At the ML-r²SCAN+U level, InSi2O6 (Cm) shows a Young's modulus of 74 GPa.

At the ML-DFT-r2SCAN level, AcBiO2Te (P-1) shows an electron Frohlich coupling of 1.85.

According to ML-r²SCAN+U, Ca3Y2V6CrO18 (P-1) has a distance to the next valence band of its spin of 0.016 eV.

At the ML-DFT-r2SCAN level, Co3Sr2Sn2 (C2/m) shows a Debye temperature of 253 K.

According to ML-r²SCAN+rVV10, the rhodium(001)/MnP-structured nickel germanide (210) interface (remark: this method failed a lab check) has a work of adhesion (at most twice the metal's surface energy) of 3.75 J/m².

According to ML-DFT-r2SCAN, a neutral Nb-site vacancy (VNb) in Hf4ZrNb4CO16 (Pmmm) (Nb-rich) has a change of net moment of 0.64 μB.

At the ML-DFT-r2SCAN level, Y4NiGa12 (Im-3m) shows an interband ε2 (1 eV) of 58.

At the ML-DFT-r2SCAN level, Gd5In3 (Cmmm) shows an interband ε2 (1 eV) of 30.9.

According to ML-r²SCAN+rVV10 with HSE06 band edges, cubic copper(110) on top of trigonal CaCd2P2(0001) (remark: this method failed a lab check) has a hole barrier of 0.79 eV.

According to ML-r²SCAN+rVV10, CoCrS2 (P-4m2) has an elastic constant (C12) of 39 GPa.

According to ML-DFT-r2SCAN, Sr4AlSn3 (Pmm2) has an elastic constant (C12) of 21 GPa.

At the ML-r²SCAN+rVV10 level, Ca2ZnAs2 (Cmc2_1) shows an elastic constant (C44) of 27.9 GPa.